Estimates for ideal, clean interfaces

We ran ML-r2SCAN+rVV10 on CoPt(001)/HgF₂(111) (remark: this method failed a lab check: work of separation) and found that its work of separation per unit area is 2.5 J/m^2.

When Ti₃Se₄(112̄0)/AuSn(101̄0) is calculated with ML-r2SCAN+rVV10, the work of separation per unit area is 0.6 J/m^2.

We ran ML-r2SCAN+rVV10 on NbO(100)/CoCr₂O₄(100) (remark: this method failed a lab check: work of separation) and found that its work of separation per unit area is 3.5 J/m^2.

We ran ML-r2SCAN+rVV10 on Ni₃Ge(111)/Ti₂AlN(0001) and found that its work of separation per unit area is 5.3 J/m^2.

When Pt₂Ge₃(001)/Pr₂O₂Se(0001) is calculated with ML-r2SCAN+rVV10 (remark: this method failed a lab check: work of separation), the work of separation per unit area is 1 J/m^2.

When Nb(100)/NiSb₂(101) is calculated with ML-r2SCAN+rVV10, the work of separation per unit area is 2.9 J/m^2.

When TiSi₂(001) (Fddd)/Bi₂Te₂S(0001) is calculated with ML-r2SCAN+rVV10 (remark: this method failed a lab check: work of separation), the work of separation per unit area is 0.7 J/m^2.

When Pd₃Sn(111)/Al(100) is calculated with ML-r2SCAN+rVV10, the work of separation per unit area is 3.1 J/m^2.

We ran ML-r2SCAN+rVV10 on AgCuS(100)/Rb₂P₃(111) and found that its work of separation per unit area is 0.6 J/m^2.

We ran ML-r2SCAN+rVV10 on TaC(100)/LaSb(100) and found that its work of separation per unit area is 1.1 J/m^2.

We ran ML-r2SCAN+rVV10 on Pca21 CoAsS(100) on P4/nmm Bi2OS2(001) and found that its work of separation per unit area is 1 J/m^2.

We ran ML-r2SCAN+rVV10 on YCu₅(0001)/PbCl₂(001) (remark: this method failed a lab check: work of separation) and found that its work of separation per unit area is 1.1 J/m^2.